Calculated results with some random noise added

HfO2 (Pca21), Mo migration by the interstitial mechanism, polar orthorhombic, charge +2 by approximate hybrid DFT (HSE06) (remark: If the spin changes on the way, to 2 unpaired electrons, the barrier in r2SCAN could be as low as 2.79 eV; If the spin changes on the way, to 2 unpaired electrons, the barrier in HSE06 could be as low as 2.98 eV) -> migration energy barrier along the [1 0 0] direction 3.1 eV
4H-silicon carbide (P6$_3$mc), As$_{\mathrm{Si}}$–V$_{\mathrm{C}}$ complex by approximate hybrid DFT (HSE06) -> E$_{bind}$ (As$_{\mathrm{Si}}^{+1}$ + V$_{\mathrm{C}}^{-2}$ ⇌ (As$_{\mathrm{Si}}$-V$_{\mathrm{C}}$)$^{-1}$, > 0 is attractive) 2.8 eV
cuprite (cuprous oxide), Zn$_{\mathrm{Cu}}$–V$_{\mathrm{Cu}}$ complex by approximate hybrid DFT (HSE06) (remark: the host may rearrange around v_Cu(0)) -> E$_{bind}$ (neutral pair from neutral constituents, > 0 is attractive) 2.25 eV
zircon-type ZrSiO$_4$, La$_{\mathrm{Zr}}$–Y$_{\mathrm{Zr}}$ complex by approximate hybrid DFT (HSE06) -> E$_{bind}$ (neutral pair from neutral constituents, > 0 is attractive) 0.13 eV